Estimates, from a fitted model

Columns: ML-estimated band gap [electron volts]; ML-estimated volume per atom [Å³]; ML-estimated θ_D [K]
Ba6S5Se is 3.51 33.0 230
Cs$_{2}$KInI$_{6}$ is 2.28 46.5 99
Ca0.04Ba0.96V2SeO8 is 2.33 14.38 310
Sc2Si1.92Sn0.08O7 is 6.27 11.55 700
Zn$_{0.15}$Mn$_{0.85}$Ga$_{2}$Se$_{4}$ is 2.52 24.7 240
CdTe$_{0.25}$O$_{0.75}$ [F-43m, #216] is 1.06 18.92 200
Na3Y3In3.76Sc0.24O12 is 4.13 13.32 440
Sr3V2(SO4)4 is 2.71 13.32 380
SrLiBSe$_{3}$ [Pnma, #62] is 2.85 23.3 220
La4Ge3S12 is 2.75 23.8 270
Sr$_{3}$Fe$_{2}$IrO$_{9}$ is 1.01 12.22 390
NaBe$_{2}$BO$_{3}$Cl$_{2}$ is 7.83 14.78 440
SrCrO3.25S0.75 is 2.48 14.48 400
Ni$_{2}$WSO$_{7}$ is 3.05 11.72 380
YSbCl$_{8}$ is 2.98 29.8 160
V$_{2}$ZnSeO$_{8}$ is 2.45 12.88 360